Estimated by a model fitted to DFT

- HZO (Pc, No. 7), fluorine-titanium pair (Fᵢ–Ti_Zr), compositionally ordered alloy: estimated hybrid DFT (HSE06) binding energy (energy cost of separating the pair) for (Ti_Zr–Fᵢ)¹⁺ from Ti_Zr⁰ + Fᵢ¹⁺ 0.3 eV